1. Hf5Si3/β-Ga2O3(-201) Schottky contact: ML-r²SCAN with HSE06 band edges (remark: this method failed a lab check) electron barrier height -0.24 eV